Machine-learning estimates, not calculations

{"formula": "Be(0001) on PtCoO2(01−12) (delafossite structure)", "xc": "estimated r2SCAN+rVV10", "remark": "this method has passed no lab check, and failed one on pairs that react", "W_sep [J/m²]": 3.04}
{"formula": "platinum ditelluride (0001) [P-3m1] on lanthanum oxyfluoride (101) [P4/nmm]", "xc": "estimated r2SCAN+rVV10", "remark": "this method failed a lab check: work of separation", "W_sep [J/m²]": 0.45}